* a-Si-Ti-O-N (cation ratio Si:Ti = 96:4, N/(N+O) = 0.25): an ML model of a learned potential mass density (ρ) 2.5 g cm⁻³
* a-SiLaTiOx (Si:La:Ti = 45:44:11): an ML model of a learned potential mass density (ρ) 4.4 g cm⁻³
* amorphous Si75Al20Ta5 oxynitride with 17% N: an ML model of a learned potential mass density (ρ) 2.8 g cm⁻³
* a-Ge–As–Sb–Te–Se (10 at.% Ge, 34 at.% As, 14 at.% Sb, 34 at.% Te and 8 at.% Se): an ML model of a learned potential mass density (ρ) 5.3 g cm⁻³
* a-AlYSiOx (Al:Y:Si = 45:31:24): an ML model of a learned potential mass density (ρ) 3.5 g cm⁻³
* a-Al-In-Sc-Sr-O-N (cation ratio Al:In:Sc:Sr = 39:31:22:8, N/(N+O) = 0.29): an ML model of a learned potential mass density (ρ) 4.1 g cm⁻³
* amorphous Ga89Ta11 oxynitride with 36% N: an ML model of a learned potential mass density (ρ) 5.0 g cm⁻³
* a-Zn–As–Sb–Se (56 at.% Zn, 16 at.% As, 4 at.% Sb and 24 at.% Se): an ML model of a learned potential mass density (ρ) 4.5 g cm⁻³
* a-MgLaSiOx (Mg:La:Si = 38:38:24): an ML model of a learned potential mass density (ρ) 4.5 g cm⁻³
* a-Si-La-Y-O-N (cation ratio Si:La:Y = 80:17:3, N/(N+O) = 0.2): an ML model of a learned potential mass density (ρ) 3.3 g cm⁻³
* a-As–Sb–Se (53 at.% As, 4 at.% Sb and 43 at.% Se): an ML model of a learned potential mass density (ρ) 4.4 g cm⁻³
* a-Ga–Si–Se (37 at.% Ga, 25 at.% Si and 38 at.% Se): an ML model of a learned potential mass density (ρ) 4.2 g cm⁻³